Within ML-DFT-r2SCAN, the lithium strontium iron nitride Li₃SrFeN₃ (space group R3̄) is found to have a predicted bandgap of 0.47 eV.
Within ML-r2SCAN+rVV10, the Pt-Cu-Ag compound Pt₃CuAg₂ (space group P3̄m1) is found to have a predicted bandgap of 0.00 eV.
MgHfSiO₄ (space group P4₁22) was studied in ML-DFT-r2SCAN, where its predicted bandgap equals 2.23 eV.
Within ML-r2SCAN+U, the potassium lead iron chloride KPbFe₂Cl₈ (space group Pmm2) is found to have a predicted bandgap of 0.56 eV.
the copper nickel oxide CuNi₂O₄ (space group C2/m) was studied in ML-DFT-r2SCAN, where its predicted bandgap equals 0.00 eV.
NaMgZnTa₂N₅ (space group Cc) was studied in ML-DFT-r2SCAN, where its predicted bandgap equals 2.74 eV.
NiPb₂O₂N₂ (space group Pnma) was studied in ML-rev-vdW-DF2, where its predicted bandgap equals 0.03 eV.
Within ML-r2SCAN+U, the copper zinc scandium oxide CuZnSc₂O₅ (space group P6̄m2) is found to have a predicted bandgap of 0.65 eV.